monoclinic CaCrSiO₅ (space group C2/c) by ML-r2SCAN+U -> mean electron effective mass 1.27 m_e
monoclinic Cs₂TlNaCl₄ (space group P2/m) by ML-r2SCAN+rVV10 -> mean electron effective mass 0.69 m_e
tetragonal HfCd₂O₄ (space group P4₂/mbc) by ML-r2SCAN+rVV10, without spin-orbit coupling, over all directions -> mean electron effective mass 0.33 m_e
triclinic K₂Li₄Hg₃Mo₃Cl₂₄ (space group P1̄) by ML-r2SCAN+U+rVV10 -> mean electron effective mass 8.3 m_e
monoclinic HfTiSn₃Sb₆O₁₉ (space group P2₁/m) by ML-r²SCAN -> mean electron effective mass 0.89 m_e
orthorhombic Tl₂WO₆ (space group Pbcn) by ML-r²SCAN -> mean electron effective mass 0.41 m_e
trigonal Nb₃SeIBr₆ (space group P3m1) by ML-r2SCAN+rVV10 -> mean electron effective mass 2.70 m_e
cubic Sr₂ZrSiO₆ (space group Fm3̄m) by ML-r2SCAN, without spin-orbit coupling, over all directions -> mean electron effective mass 0.88 m_e
monoclinic MgZn₂₆GeTeS₂₇ (space group P2₁) by ML-r²SCAN -> mean electron effective mass 0.34 m_e
orthorhombic MnFeGaO₄ (space group Imma) by ML-r2SCAN+U -> mean electron effective mass 2.9 m_e
RbLi5MgTe4 (space group P21/m) by ML-r2SCAN, over all directions -> mean electron effective mass 0.44 m_e
CaAg2SiSe2S2 (space group Fmm2) by ML-r2SCAN+rVV10 -> mean electron effective mass 0.238 m_e
monoclinic BaSnAs₂ (space group C2/c) by ML-r2SCAN+rVV10, without spin-orbit coupling, over all directions -> mean electron effective mass 0.38 m_e
RbTl2InBr4 (space group P2/m) by ML-r2SCAN+rVV10 -> mean electron effective mass 0.37 m_e
Sr2PdF6 (space group Cmce) by ML-r²SCAN -> mean electron effective mass 32 m_e
monoclinic MgMn₃AuO₈ (space group C2/m) by ML-r2SCAN+U -> mean electron effective mass 1.78 m_e
orthorhombic ZrTi₂Mn₂O₈ (space group Pnma) by ML-r2SCAN+U -> mean electron effective mass 5.0 m_e
orthorhombic MgSc₃TlTe₃S₄ (space group Imma) by ML-r²SCAN -> mean electron effective mass 0.39 m_e
monoclinic RbKSnSe₂S (space group C2/m) by ML-r2SCAN+rVV10 -> mean electron effective mass 0.49 m_e
monoclinic Sr₂Si₄Te₄As₂Se₃ (space group Cc) by ML-r2SCAN+rVV10 -> mean electron effective mass 0.73 m_e
NaYP4O12 (space group P21/c) by ML-r²SCAN -> mean electron effective mass 0.55 m_e
orthorhombic Rb₂PdO₂ (space group Immm) by ML-r²SCAN -> mean electron effective mass 2.46 m_e
orthorhombic Ba₁₆Te₃Se₉S₄ (space group Cmmm) by ML-r2SCAN+rVV10 -> mean electron effective mass 0.49 m_e
orthorhombic LiTl₂NbS₄ (space group Fddd) by ML-r2SCAN+rVV10 -> mean electron effective mass 1.32 m_e
rhombohedral Rb₃LuBr₆ (space group R3̄) by ML-r2SCAN+rVV10 -> mean electron effective mass 0.41 m_e
orthorhombic ZnHI (space group Cmc2₁) by ML-r2SCAN+rVV10 -> mean electron effective mass 0.43 m_e
triclinic ZrF₄·3H₂O (space group P1̄) by ML-r²SCAN -> mean electron effective mass 14.4 m_e
monoclinic Mg₂WO₄(TeO₃) (space group P2₁) by ML-r²SCAN -> mean electron effective mass 3.3 m_e
hexagonal Ra₃SbBO₃ (space group P6₃/mmc) by ML-r2SCAN+rVV10 -> mean electron effective mass 0.75 m_e
PbSO3 (space group P21/c) by ML-r²SCAN -> mean electron effective mass 1.10 m_e
monoclinic NaSCN·2H₂O (space group C2/c) by ML-r2SCAN+rVV10 -> mean electron effective mass 0.85 m_e
orthorhombic In₂(O₂)Cl₆ (space group Fmmm) by ML-r2SCAN+rVV10 -> mean electron effective mass 0.71 m_e